Machine-learning estimates, not calculations

Crystal & Symmetry & System & Theory & Result \\
\hline
diamond cubic Si & Fd-3m & Mn interstitial adjacent to one Pt atom in place of a host Si atom & ML-predicted HSE06 & Fermi-level-dependent binding energy at the conduction band's bottom 1.46 eV \\
3C-SiC & F-43m & In on C's site next to O on Si's site & ML-HSE06 & energy released by the reaction In_C(-1) + O_Si(0) → In_C–O_Si(-1) 2.79 eV \\
HfO2 & Pca21 & first-neighbour pair formed by the Fe interstitial and the Re-on-Hf substitution & ML-estimated HSE06 & binding energy at E_F = the host's own trapped hole's level -2.04 eV \\